# Properties predicted by machine learning for possibly hypothetical materials (not first-principles results)

Within ML-r²SCAN, the (102) face of MgRu4Sb3 (#123) is found to have an E_surf of 1.30 J m⁻².
P-6m2 WC(10-10) on R3c Ag3AsS3(11-20) was studied in ML-r2SCAN+rVV10 with HSE06 band edges (remark: this method failed a lab check), where its n-SBH equals 1.39 eV.
Within ML-r²SCAN, BaSr3Mg2Ir2O12 (#139) is found to have an effective mass of electrons of 1.46 m_0.
Within ML-r2SCAN+rVV10, without spin-orbit coupling, over all directions, MgZnInOF5 (#14) is found to have an effective mass of electrons of 0.47 m_0.